CaKS3Tl3 sample notes — ML-estimated band gap should be 2.82 eV.
Moreover, Li2FeO3 has an ML-estimated bulk modulus B of 107 GPa.
Under ambient conditions, Os17W54 has an ML-estimated volume per atom V₀ of 15.50 Å³/atom.
The ML-estimated formation enthalpy of CsPO3 (caesium metaphosphate) at room temperature is -2.67 eV/atom.
Sc(SbS2)2 -> ML-estimated band gap: 1.52 eV
Right, the ML-estimated C44 of HoB6 (holmium hexaboride) is 29.5 gigapascals.
Regarding CeMn2O12Sn4 (No. 125), its ML-estimated lattice constant c is 9.1 angstroms.
The material of interest, Mg3Te2S, has an ML-estimated formation enthalpy of -1.35 eV/atom.